{"formula": "CsKSn3Po", "sg": "P21/c", "case": "Cs vacancy diffusion, ion charge: 2, path: the easiest", "xc": "ML-HSE06 on a learned potential's paths", "migration barrier [eV]": 0.52}